francium lithium silver arsenide (Fr2Li10Ag3As5) [Cmcm] by ML-HSE -> predicted bandgap 1.35 eV
SrCaMnSe3 [Cmcm] by ML-HSE -> predicted bandgap 2.79 eV
V2Ge2Mo2O15 [R-3m] by ML-DD-r2SCANH with spin-orbit coupling -> predicted bandgap 4.52 eV
BeZnCo2Ge4O12 [P-43m] by ML-HSE -> predicted bandgap 3.44 eV
(C4H4N2)(C2F2) [Fddd] by ML-DD-r2SCANH with spin-orbit coupling -> predicted bandgap 6.23 eV
Sr6Ca9Sb10 [P6322] by ML-HSE -> predicted bandgap 1.25 eV
C7H16N2O4 [P21] by ML-HSE -> predicted bandgap 6.73 eV
NiSe6Cl2 [P-1] by ML-HSE -> predicted bandgap 1.79 eV